Surrogate-model predictions

compound & theory & remark & work of separation W$_{sep}$ [J/m²] \\
\hline
hexagonal Ti$_{2}$GaC (0001) with a D022 NbGa$_{3}$ (112) overlayer & surrogate r2SCAN+rVV10 & - & 4.01 \\
Sb$_{2}$O$_{3}$ (100) (valentinite structure)–Ti (0001) interface & surrogate r2SCAN+rVV10 & this method failed a lab check: a work of adhesion's change between two substrates & 3.8 \\
orthorhombic YSi (010) with a cubic CoSi (110) overlayer & surrogate r2SCAN+rVV10 & - & 2.6 \\
P63/mmc Pt2Si3(0001) on R3m GeTe(11-20) & surrogate r2SCAN+rVV10 & this method failed a lab check: work of separation & 1.42 \\